Estimates, from a fitted model

# ML-estimated band gap energy [electron-volts]
La2SnS5: 1.50
Mg3Sb0.54Bi1.46: 0.14
Rb$_{2}$AlAg$_{3}$Te$_{4}$: 1.84
Cd3AsN: 0.14
Ga$_{2}$S$_{2}$Se: 2.77
Ca$_{3}$Ru$_{1.92}$Sn$_{0.08}$O$_{7}$: 0.48
CdZnSn2As4: 0.45
Cs1.6K0.4NaYI6: 3.74
NaZr0.1Nb0.9S2: 1.19
KBa$_{2}$Nb$_{3}$O$_{10}$: 3.28
Cs$_{3}$Sb$_{0.8}$Bi$_{1.2}$Cl$_{9}$: 2.83
LaGaNi$_{2}$O$_{5}$: 2.74
Ba$_{3}$Gd$_{2}$(VS$_{4}$)$_{4}$: 1.73
Na$_{5}$ZrP$_{3}$: 1.53
MgGeP$_{2}$: 2.08
KBiAs$_{2}$Se$_{6}$: 1.18
Cs$_{5}$Ag$_{3}$O: 1.78
RuTaO4: 1.08
Ba$_{2}$Na$_{2}$NiSe$_{2}$O$_{2}$: 1.50
B$_{9}$S$_{22}$Mo$_{3}$: 2.38
Bi$_{2}$Ca$_{3}$Te$_{6}$: 0.61
CsSmCoO3: 2.28
Li$_{2}$ZnF$_{4}$: 8.37
Cd$_{2}$Si: 0.51
Be$_{1.8}$Mg$_{1.2}$N$_{2}$: 4.78
LiSm0.8Gd0.2O2: 5.48
Y$_{0.08}$La$_{3.92}$RbSbS$_{9}$: 2.33
Zn$_{2.85}$Cd$_{0.15}$Sb$_{2}$: 0.53
K$_{3}$Sb$_{0.51}$Bi$_{1.49}$Cl$_{9}$: 2.78
YbBi$_{0.1}$Sb$_{1.9}$S$_{4}$: 1.06
KIn(IO$_{3}$)$_{4}$: 4.17
Hg$_{2}$P$_{0.7}$As$_{0.3}$Cl$_{2}$: 2.50